Crystal, Space group, System, Theory, Remark, ΔE_f(q = -1) with the Fermi energy at the VBM [eV]
LuWN3, C2/c, "interstitial H, in the growth that favours it most", ML-r²SCAN with HSE06 band edges, further charges may be stable, 4.19